Formula & Theory & Remark & Density [g/cc] \\
\hline
amorphous Ca$_{0.61}$Ti$_{0.31}$Cu$_{0.08}$ & ML-r2SCAN meta-GGA & a learned potential made the glass & 2.29 \\
amorphous Sn$_{0.14}$In$_{0.14}$Ge$_{0.06}$Te$_{0.66}$ & ML-r²SCAN+rVV10 & a learned potential made the glass & 5.84 \\
amorphous Co$_{0.53}$Fe$_{0.06}$Hf$_{0.04}$B$_{0.37}$ & ML-r2SCAN meta-GGA & a learned potential made the glass & 8.34 \\
amorphous Ni65Bi35 oxide & ML-r²SCAN+rVV10 & a learned potential made the glass & 7.47 \\
amorphous Zn$_{0.45}$Si$_{0.39}$Ga$_{0.16}$O$_{1.47}$ & ML-r²SCAN+rVV10 & a learned potential made the glass & 3.95 \\
amorphous Ti$_{0.2}$Ge$_{0.09}$Te$_{0.28}$Se$_{0.43}$ & ML-r²SCAN+rVV10 & a learned potential made the glass & 4.74 \\
amorphous Pb43Sn40Si17 oxide & ML-r²SCAN+rVV10 & a learned potential made the glass & 6.65 \\
amorphous Si$_{0.63}$B$_{0.27}$Hf$_{0.1}$O$_{1.86}$ & ML-r²SCAN+rVV10 & a learned potential made the glass & 2.72 \\
amorphous Ge31B31Zr15Fe23 & ML-r2SCAN meta-GGA & a learned potential made the glass & 6.48 \\
amorphous Sc60Li28Sr6Si6 oxide & ML-r²SCAN+rVV10 & a learned potential made the glass & 3.52 \\
amorphous Al$_{0.74}$Mg$_{0.26}$O$_{1.37}$ & ML-r²SCAN+rVV10 & a learned potential made the glass & 3.05 \\
amorphous Hf$_{0.61}$Te$_{0.39}$O$_2$ & ML-r²SCAN+rVV10 & a learned potential made the glass & 7.46 \\